Machine-learning estimates, not calculations

We ran surrogate r²SCAN+rVV10 on a Fm3̄m Cu(111)/R3̄m Ca₂PI(101̄4) junction (remark: this method failed a lab check: work of separation) and found that its work of separation is 1.16 J/m².

When a P3̄m1 TiSe₂(0001)/Pnma IrSi(101) junction is calculated with surrogate r²SCAN+rVV10, the work of separation is 0.78 J/m².

When Im-3m Li(111) on Cmcm TiSi2(001) is calculated with surrogate r²SCAN+rVV10, the work of separation is 1.78 J/m².

We ran surrogate r²SCAN+rVV10 on a C2/m NbAs₂(001)/Pm3̄m HfRu(110) junction and found that its work of separation is 3.59 J/m².

We ran surrogate r²SCAN+rVV10 on a Pmmn Cu₃Al(001)/P6₃/mmc SrCuAs(0001) junction (remark: this method failed a lab check: work of separation) and found that its work of separation is 1.14 J/m².

When Pnma PtGe(011) on Pnnm Ti2Se(010) is calculated with surrogate r²SCAN+rVV10, the work of separation is 2.89 J/m².

When I4/mcm W5Si3(100) on I4/mmm NbGa3(101) is calculated with surrogate r²SCAN+rVV10, the work of separation is 3 J/m².

When R-3m NaInSe2(01-12) on Pnnm Bi2O2S(021) is calculated with surrogate r²SCAN+rVV10, the work of separation is 0.4 J/m².

We ran surrogate r²SCAN+rVV10 on Pm-3m YZn(100) on P63/mmc Zn(0001) and found that its work of separation is 2.37 J/m².

When P41212 TeO2(100) on Immm K2PtS2(001) is calculated with surrogate r²SCAN+rVV10, the work of separation is 0.51 J/m².

When a P4/nmm BiOI(001)/Cmcm Sr₃Sn₂O₇(100) junction is calculated with surrogate r²SCAN+rVV10, the work of separation is 0.35 J/m².

We ran surrogate r²SCAN+rVV10 on a P2₁/m NbSe₃(101̄)/Fm3̄m CaF₂(111) junction (remark: this method failed a lab check: work of separation) and found that its work of separation is 0.24 J/m².

When R-3m LiCoO2(10-14) on Cmcm Sr3Sn2O7(100) is calculated with surrogate r²SCAN+rVV10, the work of separation is 0.96 J/m².

We ran surrogate r²SCAN+rVV10 on a Pm3̄m HoMg(110)/R3̄m Ba₃P₂O₈(0001) junction (remark: this method failed a lab check: work of separation) and found that its work of separation is 0.66 J/m².

When P-62m Pd2Ge(10-10) on P21/c HfO2(11-1) is calculated with surrogate r²SCAN+rVV10 (remark: this method failed a lab check: work of separation), the work of separation is 1.15 J/m².

When a Fm3̄m Pd(110)/P6₃/mmc Os(101̄1) junction is calculated with surrogate r²SCAN+rVV10, the work of separation is 4.73 J/m².

We ran surrogate r²SCAN+rVV10 on an I4/m Ti₄O₅(001)/P4/mcc TaTe₄(100) junction and found that its work of separation is 1.14 J/m².

When R-3m KYS2(10-14) on F-43m LiZnP(110) is calculated with surrogate r²SCAN+rVV10, the work of separation is 0.8 J/m².

When a P6₃/mmc Pr(0001)/Pm3̄m Sc₃InN(100) junction is calculated with surrogate r²SCAN+rVV10, the work of separation is 1.98 J/m².

When Pt(001) on a Si-terminated W₅Si₃(110) substrate is calculated with surrogate r²SCAN+rVV10 (remark: this method has passed no lab check, and failed one on pairs that react), the work of separation is 4.4 J/m².

We ran surrogate r²SCAN+rVV10 on P-6m2 WN(10-10) on Fm-3m ZrN(100) and found that its work of separation is 2.44 J/m².

When Hf(0001) on a Ti-terminated Ti₅Si₃(101̄1) substrate is calculated with surrogate r²SCAN+rVV10 (remark: this method has passed no lab check, and failed one on pairs that react), the work of separation is 3.73 J/m².

When Ir(001) on a Ta-terminated tungsten carbide-type TaN(101̄1) substrate is calculated with surrogate r²SCAN+rVV10 (remark: this method has passed no lab check, and failed one on pairs that react), the work of separation is 5.92 J/m².

We ran surrogate r²SCAN+rVV10 on Cmce CoGe2(110) on I-42d CdGeAs2(100) (remark: this method failed a lab check: work of separation) and found that its work of separation is 1.87 J/m².

We ran surrogate r²SCAN+rVV10 on Mg(0001) on a N-terminated Ti₃AlN(111) substrate (remark: this method has passed no lab check, and failed one on pairs that react) and found that its work of separation is 1.95 J/m².

When a Fm3̄m LaH₂(111)/I4̄ ZnGa₂S₄(100) junction is calculated with surrogate r²SCAN+rVV10 (remark: this method failed a lab check: work of separation), the work of separation is 1.36 J/m².

When I4/mcm Mo5Ge3(110) on Fm-3m Ni(111) is calculated with surrogate r²SCAN+rVV10, the work of separation is 3.87 J/m².

We ran surrogate r²SCAN+rVV10 on a Fd3̄m LuRh₂(111)/Pm3̄m YbHg(111) junction and found that its work of separation is 3.14 J/m².

We ran surrogate r²SCAN+rVV10 on an I4/mcm Ni₂B(211)/Pm3̄m YAg(100) junction and found that its work of separation is 4.25 J/m².

We ran surrogate r²SCAN+rVV10 on P42/mnm IrO2(110) on Fd-3m LaMg2(100) and found that its work of separation is 4.32 J/m².

When Fd-3m LaRu2(111) on R-3m HgIn(10-14) is calculated with surrogate r²SCAN+rVV10, the work of separation is 2.34 J/m².

When a Fm3̄m NbC(100)/P6/mmm LaGa₂(0001) junction is calculated with surrogate r²SCAN+rVV10, the work of separation is 1.99 J/m².